Calculated results with some random noise added

formula & space group & system & method & remark & result \\
\hline
4H-SiC & - & C$_{Si}$-H$_{i}$ & approximate HSE06 hybrid DFT & - & E(1+/0) - E$_{VBM}$ 1.34 eV \\
AlN & - & B$_{Al}$-Si$_{Al}$ & approximate HSE06 hybrid DFT & - & E(1+/0) - E$_{VBM}$ 5.27 eV \\
theta-Al$_{2}$O$_{3}$ & No. 12 & N$_{O}$-V$_{O}$ & approximate HSE06 hybrid DFT & a lower state of N_O–v_O(+2) may be missing & E(2+/1+) - E$_{VBM}$ 1.13 eV \\
ZnO & - & N$_{O}$-V$_{Zn}$ & approximate HSE06 hybrid DFT & N_O–v_Zn(+3) can rearrange into a lower defect; N_O–v_Zn can rearrange into a lower defect & E(3+/1+) - E$_{VBM}$ 1.11 eV \\
h-BN & - & V$_{N}$-H$_{i}$ & approximate HSE06 hybrid DFT & - & E(2+/0) - E$_{VBM}$ 1.69 eV \\
GaN & - & Ge$_{Ga}$-S$_{N}$ & approximate HSE06 hybrid DFT & at or just beyond a band edge in HSE06 & E(2+/0) - E$_{VBM}$ 3.44 eV \\
orthorhombic Si$_{2}$N$_{2}$O & No. 36 & N$_{O}$-V$_{O}$ & approximate HSE06 hybrid DFT & - & E(2+/1+) - E$_{VBM}$ 0.76 eV \\
2H-MoS$_{2}$ & - & O$_{S}$-Ti$_{Mo}$ & approximate HSE06 hybrid DFT & - & E(0/1−) - E$_{VBM}$ 0.19 eV \\
InP & - & C$_{P}$-V$_{P}$ & approximate HSE06 hybrid DFT & - & E(2+/0) - E$_{VBM}$ 0.31 eV \\
alpha-quartz SiO2 & P3221 & P on Si's site next to Sn on Si's site & approximate HSE06 hybrid DFT & the host may rearrange around P_Si–Sn_Si(-1) & E(0/1−) - E$_{VBM}$ 4.79 eV \\
Si & - & Ga$_{Si}$-Mn$_{i}$ & approximate HSE06 hybrid DFT & - & E(1+/0) - E$_{VBM}$ 1.21 eV \\
beta-Si$_{3}$N$_{4}$ & - & C$_{Si}$-P$_{Si}$ & approximate HSE06 hybrid DFT & - & E(1−/3−) - E$_{VBM}$ 4.59 eV \\